Estimated by a model fitted to DFT

| crystal | method | remark | interface separation energy [J m-2] |
|---|---|---|---|
| monoclinic Pt3Si (11-1) deposited on trigonal MgCl2 (0001) | estimated r2SCAN+rVV10 | this method failed a lab check: work of separation | 0.3 |
| cubic MgAg (110) deposited on orthorhombic Nb3B4 (001) | estimated r2SCAN+rVV10 | - | 2.72 |
| tetragonal GeO2 (110) deposited on cubic BeTe (110) | estimated r2SCAN+rVV10 | - | 0.56 |
| P4/mmm FePt(101) on I4/mmm VNi3(101) | estimated r2SCAN+rVV10 | - | 4.76 |
| trigonal SrMg2N2 (0001) deposited on rhombohedral B6O (0001) | estimated r2SCAN+rVV10 | - | 1.09 |
| hexagonal NbN (10-10) deposited on hexagonal La (0001) | estimated r2SCAN+rVV10 | - | 2.74 |
| cubic TiTc (111) deposited on trigonal Sb2Te (0001) | estimated r2SCAN+rVV10 | - | 3.46 |
| tetragonal FePt (001) deposited on cubic SrHg (100) | estimated r2SCAN+rVV10 | - | 2.88 |
| hexagonal BaAg5 (0001) deposited on cubic Cu2O (111) | estimated r2SCAN+rVV10 | this method failed a lab check: work of separation | 2.01 |
| P63/mmc Be(0001) on R-3m RbDyS2(11-20) | estimated r2SCAN+rVV10 | this method failed a lab check: work of separation | 1.11 |
| hexagonal LaCu2 (0001) deposited on cubic NdCd (110) | estimated r2SCAN+rVV10 | - | 2.3 |
| orthorhombic TiB (001) deposited on cubic YbHg (111) | estimated r2SCAN+rVV10 | - | 2.45 |